Formula; Space group; Method; Result
GdTeBr; Pmmn; ML-r²SCAN+rVV10; effective mass of holes 0.57 m_e
Cd4TePI2Cl2; P2/m; ML-r²SCAN+D4; elastic shear modulus 9.3 GPa